Machine-learning estimates for real and hypothetical materials (not simulated directly)

We ran ML-r2SCAN meta-GGA on Cu1 Ir5 Zr6 in Immm and found that its interband ε2 (0.75 eV) is 57.
When Ba1 Ge2 Ni5 in Immm is calculated with ML-r2SCAN meta-GGA, the interband ε2 (0.75 eV) is 47.4.
We ran ML-r2SCAN meta-GGA on Hf8Al4CN3 in P-3m1 and found that its interband ε2 (0.75 eV) is 29.2.
When NbVNi2 in P4/mmm is calculated with ML-r2SCAN meta-GGA, the interband ε2 (0.75 eV) is 59.
We ran ML-r2SCAN meta-GGA on As1 Ga3 Rh4 in P4/mmm and found that its interband ε2 (0.75 eV) is 29.6.
We ran ML-r2SCAN meta-GGA on Pd8 Sb2 Zn3 in Cmmm and found that its interband ε2 (0.75 eV) is 51.0.
We ran ML-r2SCAN meta-GGA on Pt2RuPd in P4/mmm and found that its interband ε2 (0.75 eV) is 135.
When As1 Bi1 Hg1 in Cm is calculated with ML-r²SCAN+rVV10, the interband ε2 (0.75 eV) is 31.6.
When La1 V1 Zr2 in P4/mmm is calculated with ML-r2SCAN meta-GGA, the interband ε2 (0.75 eV) is 51.1.
When Pt1 Zn1 Zr6 in I4/mmm is calculated with ML-r2SCAN meta-GGA, the interband ε2 (0.75 eV) is 69.
We ran ML-r²SCAN+rVV10 on HfZrGe8Bi10 in P-4m2 and found that its interband ε2 (0.75 eV) is 48.7.
When MgY6Se8 in Fm-3m is calculated with ML-r²SCAN+rVV10, the interband ε2 (0.75 eV) is 3.50.
We ran ML-r2SCAN meta-GGA on Ca1 Rh2 Sc1 in P4/mmm and found that its interband ε2 (0.75 eV) is 31.7.
We ran ML-r2SCAN meta-GGA on Ga1 Si1 Sn6 in P1̄ and found that its interband ε2 (0.75 eV) is 36.9.
We ran ML-r2SCAN meta-GGA on Au3 Ge4 Ni1 Y2 in P4̄m2 and found that its interband ε2 (0.75 eV) is 40.3.
We ran ML-r²SCAN+rVV10 on As1 Hf3 Se2 in P6̄2m and found that its interband ε2 (0.75 eV) is 32.0.
When Sr2MgRh4Si3 in P-4m2 is calculated with ML-r2SCAN meta-GGA, the interband ε2 (0.75 eV) is 46.1.
When CaFe2Si2Sb in P21 is calculated with ML-r2SCAN meta-GGA, the interband ε2 (0.75 eV) is 25.9.
We ran ML-r²SCAN+rVV10 on Bi7 In2 Sn4 Sr3 in Cm and found that its interband ε2 (0.75 eV) is 42.0.
We ran ML-r2SCAN meta-GGA on Ni21 P8 Pd3 in Cm and found that its interband ε2 (0.75 eV) is 56.
When Be3 Sb4 Sn2 in C2/m is calculated with ML-r²SCAN+rVV10, the interband ε2 (0.75 eV) is 14.6.
When Cr6 Mg1 Mo5 in Immm is calculated with ML-r2SCAN meta-GGA, the interband ε2 (0.75 eV) is 49.0.
When Ru1 S1 Se2 Sn4 in P2/m is calculated with ML-r²SCAN+rVV10, the interband ε2 (0.75 eV) is 12.6.
We ran ML-r2SCAN meta-GGA on CaMg3Rh8 in R3m and found that its interband ε2 (0.75 eV) is 63.